Predictions of a model fitted to DFT for materials that may not exist (not first-principles results)

ML-r2SCAN+rVV10 gives K2CuAsSe4 (Fddd) a frequency of the highest longitudinal optical (LO) mode at the Γ point of 292 1/cm.

ML-r2SCAN+U predicts that Co2FeF6 (P42/mnm) has a frequency of the highest longitudinal optical (LO) mode at the Γ point of 530 1/cm.

ML-r2SCAN+U predicts that AlVCr3GaPb3F18 (P-1) has a frequency of the highest longitudinal optical (LO) mode at the Γ point of 653 1/cm.

ML-r²SCAN gives CuGaAl4Se8 (P-42m) a frequency of the highest longitudinal optical (LO) mode at the Γ point of 421 1/cm.

ML-r2SCAN+U predicts that Ca2MnO4 (I4/mmm) has a frequency of the highest longitudinal optical (LO) mode at the Γ point of 794 1/cm.

ML-r²SCAN gives Cs2C3O3N3H (P1) a frequency of the highest longitudinal optical (LO) mode at the Γ point of 3293 1/cm.

ML-r2SCAN+U gives BaSnF4 (P4/nmm) a frequency of the highest longitudinal optical (LO) mode at the Γ point of 466 1/cm.

ML-r²SCAN predicts that CuZnF4 (I4_1/a) has a frequency of the highest longitudinal optical (LO) mode at the Γ point of 559 1/cm.

ML-r2SCAN+rVV10 predicts that HfNCl (R-3m) has a frequency of the highest longitudinal optical (LO) mode at the Γ point of 724 1/cm.

ML-r²SCAN gives AgZnAsS4 (I-4) a frequency of the highest longitudinal optical (LO) mode at the Γ point of 406 1/cm.

ML-r2SCAN+rVV10 gives Tl5Sb3Te3 (Pmm2) a frequency of the highest longitudinal optical (LO) mode at the Γ point of 150 1/cm.

ML-r²SCAN predicts that Be4SiSn2GeP8 (P-1) has a frequency of the highest longitudinal optical (LO) mode at the Γ point of 612 1/cm.

ML-r²SCAN gives AlAsO4 (I-4) a frequency of the highest longitudinal optical (LO) mode at the Γ point of 1038 1/cm.

ML-r2SCAN+rVV10 gives Fr2K2CdAs2 (Aea2) a frequency of the highest longitudinal optical (LO) mode at the Γ point of 228 1/cm.

ML-r²SCAN gives NaCa2Lu3O8 (P-1) a frequency of the highest longitudinal optical (LO) mode at the Γ point of 727 1/cm.

ML-r2SCAN+U gives Mg3Mn2P2O10 (C2/c) a frequency of the highest longitudinal optical (LO) mode at the Γ point of 1155 1/cm.